formula	functional	remark	band offset VBM(Al$_{0.1875}$Ga$_{0.8125}$N) − VBM(In$_{0.0625}$Al$_{0.9375}$N) [eV]
Ga$_{0.8125}$Al$_{0.1875}$N/Al$_{0.9375}$In$_{0.0625}$N interface grown on ZnO(0001)	ML-HSE06+SOC	this method failed a lab check	0.37